β-Al1.5In0.25Ga0.25O3/β-AlIn0.25Ga0.75O3 on β-Ga2O3(010) by an ML model of a dielectric-dependent hybrid with spin–orbit coupling (remark: this method failed a lab check) => electron barrier from the first layer into the second -0.35 eV
β-AlGaO3/β-Al0.75In0.25GaO3 interface on a (−201) β-Al1.25Ga0.75O3 substrate by an ML model of a dielectric-dependent hybrid with spin–orbit coupling (remark: this method failed a lab check) => electron barrier from the first layer into the second -0.42 eV
KNbO3/Ba0.5Pb0.5Hf0.75Ti0.25O3 interface on a (001) SrTiO3 substrate by an ML model of a dielectric-dependent hybrid with spin–orbit coupling (remark: this method failed a lab check) => electron barrier from the first layer into the second 1.34 eV
BaTiO3/YInO3 interface on a (001) Ba0.5Pb0.5GeO3 substrate by an ML model of a dielectric-dependent hybrid with spin–orbit coupling (remark: this method failed a lab check) => electron barrier from the first layer into the second 1.59 eV
BaTiO3/K0.5Ag0.5Ta0.75Sb0.25O3 interface on a (001) KNbO3 substrate by an ML model of a dielectric-dependent hybrid with spin–orbit coupling (remark: this method failed a lab check) => electron barrier from the first layer into the second 0.37 eV
Ba0.5Sr0.5TiO3/KSbO3 on La0.5Y0.5LuO3(001) by an ML model of a dielectric-dependent hybrid with spin–orbit coupling (remark: this method failed a lab check) => electron barrier from the first layer into the second -2.17 eV
β-In0.5Ga1.5O3/β-Al0.5Ga1.5O3 interface on a (−201) β-Al0.5Ga1.5O3 substrate by an ML model of a dielectric-dependent hybrid with spin–orbit coupling (remark: this method failed a lab check) => electron barrier from the first layer into the second 0.59 eV
KTaO3/AgTaO3 on PbTi0.5Ge0.5O3(001) by an ML model of a dielectric-dependent hybrid with spin–orbit coupling (remark: this method failed a lab check) => electron barrier from the first layer into the second 0.23 eV
K0.5Ag0.5Ta0.5Nb0.5O3/SrZrO3 interface on a (001) PrScO3 substrate by an ML model of a dielectric-dependent hybrid with spin–orbit coupling (remark: this method failed a lab check) => electron barrier from the first layer into the second 2.12 eV
LaAl0.5Sc0.5O3/SrSn0.5Ti0.5O3 on NdScO3(001) by an ML model of a dielectric-dependent hybrid with spin–orbit coupling (remark: this method failed a lab check) => electron barrier from the first layer into the second -1.35 eV
BaZr0.75Hf0.25O3/NaSbO3 interface on a (001) LaAl0.5Ga0.5O3 substrate by an ML model of a dielectric-dependent hybrid with spin–orbit coupling (remark: this method failed a lab check) => electron barrier from the first layer into the second -2.17 eV
β-Ga2O3/β-Al1.25Ga0.75O3 interface on a (001) β-Al0.75Ga1.25O3 substrate by an ML model of a dielectric-dependent hybrid with spin–orbit coupling (remark: this method failed a lab check) => electron barrier from the first layer into the second 1.18 eV